Neural-network predictions for real and hypothetical materials (not simulated directly):

Calculations on Sn(100) on Mo2N(001) (anti-anatase structure) with ML-r2SCAN+rVV10 (remark: this method failed a lab check) yield a work of separation (WoS) of 2.1 J m-2.
With ML-r2SCAN+rVV10, we obtain for CuZn(110)/Ti-terminated Ti3SiC2(0001) (312 MAX structure) (remark: this method failed a lab check) a work of separation (WoS) of 4.0 J m-2.
Calculations on Ag(001)/YB2(10−11) (aluminium diboride structure) with ML-r2SCAN+rVV10 (remark: this method failed a lab check) yield a work of separation (WoS) of 2.1 J m-2.
Calculations on Ir(111)/W2B(101) (CuAl2 structure) with ML-r2SCAN+rVV10 (remark: this method failed a lab check) yield a work of separation (WoS) of 5.6 J m-2.
With ML-r2SCAN+rVV10, we obtain for K(110)/BaF2(111) (fluorite structure) (remark: this method failed a lab check) a work of separation (WoS) of 0.2 J m-2.
Calculations on CoAl(110)/NiGe(210) (MnP structure) with ML-r2SCAN+rVV10 (remark: this method failed a lab check) yield a work of separation (WoS) of 2.8 J m-2.
Calculations on CuPd(110) on YB2(10−11) (aluminium diboride structure) with ML-r2SCAN+rVV10 (remark: this method failed a lab check) yield a work of separation (WoS) of 3.3 J m-2.
Calculations on Cu(111) on SiO2(0001) (quartz structure) with ML-r2SCAN+rVV10 (remark: this method failed a lab check) yield a work of separation (WoS) of 0.3 J m-2.
Calculations on Ir(111)/RuSi(110) (caesium chloride structure) with ML-r2SCAN+rVV10 (remark: this method failed a lab check) yield a work of separation (WoS) of 4.6 J m-2.
With ML-r2SCAN+rVV10, we obtain for NiAl(110)/TaB(111) (CrB structure) (remark: this method failed a lab check) a work of separation (WoS) of 3.8 J m-2.
With ML-r2SCAN+rVV10, we obtain for RuAl(110)/MoSi2(001) (molybdenum disilicide structure) (remark: this method failed a lab check) a work of separation (WoS) of 4.2 J m-2.
Calculations on Pb(111)/KCl(001) (rock salt structure) with ML-r2SCAN+rVV10 (remark: this method failed a lab check) yield a work of separation (WoS) of 0.2 J m-2.
Calculations on Co(0001)/LaGaO3(120) (orthorhombic perovskite structure) with ML-r2SCAN+rVV10 (remark: this method failed a lab check) yield a work of separation (WoS) of 1.5 J m-2.
Calculations on CuAu(101)/Sc2Si2O7(110) (thortveitite structure) with ML-r2SCAN+rVV10 (remark: this method failed a lab check) yield a work of separation (WoS) of 0.7 J m-2.
With ML-r2SCAN+rVV10, we obtain for RuAl(110)/TaN(10−11) (ε-TaN structure) (remark: this method failed a lab check) a work of separation (WoS) of 3.5 J m-2.
With ML-r2SCAN+rVV10, we obtain for Al(111)/Ta2C(01−11) (anti-CdI2 structure) (remark: this method failed a lab check) a work of separation (WoS) of 3.0 J m-2.
With ML-r2SCAN+rVV10, we obtain for TiAl(101)/Ni2B(112) (CuAl2 structure) (remark: this method failed a lab check) a work of separation (WoS) of 4.3 J m-2.
Calculations on Cu(001) on HfC(110) (rock salt structure) with ML-r2SCAN+rVV10 (remark: this method failed a lab check) yield a work of separation (WoS) of 3.7 J m-2.
With ML-r2SCAN+rVV10, we obtain for Pt(111)/Ti2N(110) (anti-rutile structure) (remark: this method failed a lab check) a work of separation (WoS) of 4.8 J m-2.
With ML-r2SCAN+rVV10, we obtain for CuPd(110) on CaWO4(001) (scheelite structure) (remark: this method failed a lab check) a work of separation (WoS) of 0.7 J m-2.
Calculations on Ga(010)/GeO2(100) (rutile structure) with ML-r2SCAN+rVV10 (remark: this method failed a lab check) yield a work of separation (WoS) of 0.9 J m-2.
Calculations on CuZn(110)/MgGa2O4(001) (spinel structure) with ML-r2SCAN+rVV10 (remark: this method failed a lab check) yield a work of separation (WoS) of 0.7 J m-2.
Calculations on Cr(110) on ReB2(10−10) (rhenium diboride structure) with ML-r2SCAN+rVV10 (remark: this method failed a lab check) yield a work of separation (WoS) of 5.1 J m-2.
Calculations on Li(110)/Mo2B(101) (CuAl2 structure) with ML-r2SCAN+rVV10 (remark: this method failed a lab check) yield a work of separation (WoS) of 2.4 J m-2.
With ML-r2SCAN+rVV10, we obtain for Re(0001)/Y2Si2O7(110) (thortveitite structure) (remark: this method failed a lab check) a work of separation (WoS) of 1.2 J m-2.
With ML-r2SCAN+rVV10, we obtain for Re(0001) on Li2SiO3(100) (lithium metasilicate structure) (remark: this method failed a lab check) a work of separation (WoS) of 0.6 J m-2.
Calculations on RuAl(110)/Si-terminated Ti3SiC2(0001) (312 MAX structure) with ML-r2SCAN+rVV10 (remark: this method failed a lab check) yield a work of separation (WoS) of 4.2 J m-2.
Calculations on Bi(0001) on LaAlO3(11−20) (rhombohedral perovskite structure) with ML-r2SCAN+rVV10 (remark: this method failed a lab check) yield a work of separation (WoS) of 0.4 J m-2.
Calculations on Ce(001)/HfO2(101) (tetragonal zirconia structure) with ML-r2SCAN+rVV10 (remark: this method failed a lab check) yield a work of separation (WoS) of 1.7 J m-2.
With ML-r2SCAN+rVV10, we obtain for Pt(111)/ZnO(11−20) (wurtzite structure) (remark: this method failed a lab check) a work of separation (WoS) of 1.5 J m-2.
With ML-r2SCAN+rVV10, we obtain for Rh(001)/Al2O3(01−12) (corundum structure) (remark: this method failed a lab check) a work of separation (WoS) of 1.7 J m-2.
Calculations on Tl(0001) on ZrN(001) (rock salt structure) with ML-r2SCAN+rVV10 (remark: this method failed a lab check) yield a work of separation (WoS) of 1.2 J m-2.